These calculated values have been blurred a little, so none is exact.

Modelling Al on Y's site next to a vacancy of O in cubic Y2O3 (Ia-3) with approximate hybrid DFT (HSE06), one finds that the binding energy (positive if they attract) (between neutral defects) is 0.44 eV.
Applied to the (Mg_Al + O_N) complex in wurtzite aluminum nitride (P6₃mc, hexagonal), approximate hybrid DFT (HSE06) gives the binding energy (positive if they attract) (between neutral defects) as about 5.32 eV.
For the binding energy (positive if they attract) (between neutral defects) for Sn on Si's site next to interstitial N in diamond cubic Si (Fd-3m), the approximate hybrid DFT (HSE06) value is about 0.23 eV.
Estimated binding energy (positive if they attract) (between neutral defects) for the (Se_S + Ti_Mo) complex in 2H-molybdenum disulphide (P6₃/mmc, hexagonal) (approximate hybrid DFT (HSE06)): about -0.4 eV.
This section concerns the (O_P + O_P) complex in zinc-blende gallium(III) phosphide (F-43m, cubic) (remark: the host may rearrange around O_P–O_P(0)), whose binding energy (positive if they attract) (between neutral defects) in approximate hybrid DFT (HSE06) is 1.80 eV.
For the binding energy (positive if they attract) (between neutral defects) for Al on Zn's site next to Li on Zn's site in wurtzite ZnO (P63mc) (remark: a level of Li_Zn(0) may be missing; Li_Zn probably holds its hole too weakly here), the approximate hybrid DFT (HSE06) value is 3.30 eV.
